According to ML-r2SCAN, Al1 La1 O4 Te2 Y2 (Cmc21) has a formation energy with spin-orbit coupling of -3.01 eV/atom.
According to ML-r2SCAN+rVV10, Ga1 Sb1 Se4 (P2/m) has a states at Fermi level of 0.191 per eV per atom.